Surrogate-model predictions (not first-principles results).

We ran ML-r2SCAN on Ca3Rh2As3 (Cmcm) and found that its resistivity times mean free path along best axis is 13.9 ×10⁻¹⁶ Ω m².
When AuPt2 (Pnma) is calculated with ML-r2SCAN, the resistivity times mean free path along best axis is 8.0 ×10⁻¹⁶ Ω m².